ML estimates for real and hypothetical materials

[an ML model of the study of adsorption in HSE06+D4 (starting from r²SCAN's structures)] (01-12)-oriented YSi3Al2 surface [P-3m1]: energy of adsorption of nitrogen from D4-corrected HSE06 = -1.04 eV
[an ML model of the study of adsorption in HSE06 (starting from r²SCAN's structures)] (10-11)-oriented Ti7Al3B20 surface [P6/mmm]: H adsorption energy (HSE06) = -0.99 eV